These notes report only estimates from a machine-learned model of what the named methods would give, not calculations or measurements. Some random noise has been added.

[estimated HSE06] The binding energy (positive if they attract) (between neutral defects) for Ca replacing Ge adjacent to an Ag interstitial defect in rutile germanium(IV) oxide (P4₂/mnm, tetragonal) is about 4.3 eV.
The estimated HSE06 value of the Eb (energy released on pairing) for neutral defects for a vacancy of O next to interstitial Co in theta-Al2O3 (C2/m) is 3.96 eV.
As for C on O's site next to interstitial Ta in ceria (CeO2) (Fm-3m), the E_b (energy cost of separating the pair) for neutral defects with estimated HSE06 comes out at 2.5 eV.
Turning to the Hf3Si2 (U3Si2 type)/Si(111) interface with one Cl atom in an interstitial position (remark: an idealized interface), the estimated r²SCAN segregation energy (final minus initial energy as the dopant leaves the semiconductor interior for the best interface site) amounts to -2.4 eV.
What does estimated r²SCAN give for the best-site segregation energy of RhSi (FeSi type) on Ge(001) with Be on the Ge sublattice at the interface (remark: an idealized interface)? about -0.87 eV.
